Predictions of a model fitted to DFT:

Pr2MgGe2 in P4/mbm
functional: ML-DFT-r2SCAN
shear modulus: 50 GPa

amorphous Mg53Al33Si14 oxide
functional: ML-DFT-r2SCAN
remark: a learned potential made the glass
formation energy: -2.96 eV/atom